amorphous 40.8Nb<sub>2</sub>O<sub>5</sub>-32.4SiO<sub>2</sub>-26.8WO<sub>3</sub> (mol%) by ML-r2SCAN+rVV10 (remark: a learned potential made the glass) => formation energy E<sub>f</sub> -2.68 eV/atom